Estimated by a model fitted to DFT

| crystal | functional | remark | result |
|---|---|---|---|
| La(111) deposited on NaTaO3(001) | surrogate r²SCAN+rVV10 | this method failed a lab check: a work of adhesion's change between two substrates | work of separation (WoS) 1.52 J/m^2 |
| fcc Ac(110) on top of rhombohedral CuAlO2(01-12) | surrogate r²SCAN+rVV10 | this method failed a lab check: work of separation | work of interfacial separation 1.02 J/m^2 |
| rock-salt HoS(100) on top of hexagonal Ru(0001) | surrogate r²SCAN+rVV10 | - | work of interfacial separation 2.51 J/m^2 |
| rhombohedral Ni3S2(21-31) on top of chalcopyrite AgAlTe2(110) | surrogate r²SCAN+rVV10 | this method failed a lab check: work of separation | work of interfacial separation 0.39 J/m^2 |
| cubic InSb(110) on top of stannite Cu2CdSnTe4(101) | surrogate r²SCAN+rVV10 | - | work of interfacial separation 0.74 J/m^2 |
| Cu(111) deposited on Ta-terminated tungsten carbide-structured TaN(10−12) | surrogate r²SCAN+rVV10 | this method has passed no lab check, and failed one on pairs that react | work of separation (WoS) 3.73 J/m^2 |
| cubic LaSn3(110) on top of cubic Ge(110) | surrogate r²SCAN+rVV10 | this method failed a lab check: work of separation | work of interfacial separation 1.58 J/m^2 |
| Ca(111) deposited on polar orthorhombic hafnia-structured ZrO2(110) | surrogate r²SCAN+rVV10 | this method failed a lab check: a work of adhesion's change between two substrates | work of separation (WoS) 1.65 J/m^2 |
| hexagonal AlB2(0001) on top of monoclinic BiVO4(11-1) | surrogate r²SCAN+rVV10 | this method failed a lab check: work of separation | work of interfacial separation 1.4 J/m^2 |
| P63/mmc Be(10-11) on P63/mmc Tm(10-10) | surrogate r²SCAN+rVV10 | - | work of interfacial separation 2.87 J/m^2 |
| Fm-3m Ca(111) on I41/amd YPO4(100) | surrogate r²SCAN+rVV10 | this method failed a lab check: work of separation | work of interfacial separation 1.12 J/m^2 |
| orthorhombic Pd3S(001) on top of orthorhombic NdGaO3(100) | surrogate r²SCAN+rVV10 | this method failed a lab check: work of separation | work of interfacial separation 1.49 J/m^2 |
| orthorhombic Zr3AlN(001) on top of cubic Ge(111) | surrogate r²SCAN+rVV10 | this method failed a lab check: work of separation | work of interfacial separation 2.45 J/m^2 |
| tetragonal TiAl3(001) on top of orthorhombic ZrPtGe(001) | surrogate r²SCAN+rVV10 | - | work of interfacial separation 3.79 J/m^2 |
| orthorhombic Y3Ge4(001) on top of hexagonal Nb5N6(10-10) | surrogate r²SCAN+rVV10 | - | work of interfacial separation 2.64 J/m^2 |
| cubic KCl(100) on top of orthorhombic RuSb2(010) | surrogate r²SCAN+rVV10 | - | work of interfacial separation 0.24 J/m^2 |